| compound | space group | theory | remark | result |
|---|---|---|---|---|
| glassy Si0.8Al0.12Y0.08O0.57N0.89 | - | ML-r2SCAN+rVV10 | a learned potential made the glass | density 3.11 g/cm³ |
| AgAlBeMgSe4(310) surface | I-4 | ML-r2SCAN | - | surface energy 0.58 J/m² |